Estimated by a model fitted to DFT

Within estimated r2SCAN+rVV10, the orthorhombic NiSi(001)/C15 YNi2(100) interface is found to have a work of separation of 3.7 J/m². Within estimated r2SCAN+rVV10, the tetragonal Ta2Se(001)/anti-PbCl2-type Cs2S(100) interface (remark: this method failed a lab check: work of separation) is found to have a work of separation of 0.3 J/m². Within estimated r2SCAN+rVV10, CuZn(110) deposited on TaC(110) (remark: this method has passed no lab check, and failed one on pairs that react) is found to have a work of separation of 3.4 J/m². Within estimated r2SCAN+rVV10, Al(111) deposited on ZnGa2O4(001) (remark: this method failed a lab check: a work of adhesion's change between two substrates) is found to have a work of separation of 1.3 J/m². Within estimated r2SCAN+rVV10, the orthorhombic SrSn(010)/monoclinic TaAs2(20-1) interface is found to have a work of separation of 1.3 J/m². the tetragonal Ta2Si(101)/orthorhombic CaH2(011) interface was studied in estimated r2SCAN+rVV10 (remark: this method failed a lab check: work of separation), where its work of separation equals 2.1 J/m². Within estimated r2SCAN+rVV10, the fcc Pb(100)/orthorhombic SrHfO3(010) interface (remark: this method failed a lab check: work of separation) is found to have a work of separation of 0.6 J/m². the cubic AlAs(111)A/tetragonal K2PtCl4(100) interface was studied in estimated r2SCAN+rVV10, where its work of separation equals 0.3 J/m². Within estimated r2SCAN+rVV10, the fcc Ac(100)/hexagonal Re(0001) interface is found to have a work of separation of 3 J/m². Within estimated r2SCAN+rVV10, the cubic LaPb3(111)/cubic Mo3Ge(111) interface is found to have a work of separation of 2.6 J/m². Within estimated r2SCAN+rVV10, V(110) deposited on MoSi2(101) (remark: this method has passed no lab check, and failed one on pairs that react) is found to have a work of separation of 4.6 J/m². Within estimated r2SCAN+rVV10, the cubic LaMg2(111)/cubic ZrB12(111) interface is found to have a work of separation of 4.6 J/m². Within estimated r2SCAN+rVV10, the fcc Au(100)/cubic GaAs(110) interface (remark: this method failed a lab check: work of separation) is found to have a work of separation of 1.4 J/m². the fcc Ni(110)/monoclinic BiVO4(11-1) interface was studied in estimated r2SCAN+rVV10 (remark: this method failed a lab check: work of separation), where its work of separation equals 1.4 J/m². the hexagonal WS2(0001)/rhombohedral MgCN2(01-12) interface was studied in estimated r2SCAN+rVV10, where its work of separation equals 0.3 J/m². the hexagonal PtSn(10-10)/trigonal MgO2H2(0001) interface was studied in estimated r2SCAN+rVV10 (remark: this method failed a lab check: work of separation), where its work of separation equals 0.4 J/m². the cubic V3Si(100)/cubic LuPd(110) interface was studied in estimated r2SCAN+rVV10, where its work of separation equals 3.1 J/m². Within estimated r2SCAN+rVV10, the hexagonal MoN(10-11)/orthorhombic Ta3N5(001) interface (remark: this method failed a lab check: work of separation) is found to have a work of separation of 3.6 J/m². the cubic NiMnSb(110)/monoclinic Nb2Se3(10-1) interface was studied in estimated r2SCAN+rVV10, where its work of separation equals 1 J/m². the cubic Mo3Si(111)/cubic ZrO2(111) interface was studied in estimated r2SCAN+rVV10 (remark: this method failed a lab check: work of separation), where its work of separation equals 2 J/m². the rhombohedral HgIn(10-14)/orthorhombic Zr2Se(010) interface was studied in estimated r2SCAN+rVV10, where its work of separation equals 2 J/m². Within estimated r2SCAN+rVV10, the hexagonal Nb2GaC(0001)/cubic CaS(100) interface (remark: this method failed a lab check: work of separation) is found to have a work of separation of 1.2 J/m². Within estimated r2SCAN+rVV10, the tetragonal ZrAl3(001)/orthorhombic Ti3B4(001) interface is found to have a work of separation of 2.7 J/m². Within estimated r2SCAN+rVV10, Pm-3m LaSn3(100) on P63/mmc InSe(0001) (remark: this method failed a lab check: work of separation) is found to have a work of separation of 0.7 J/m².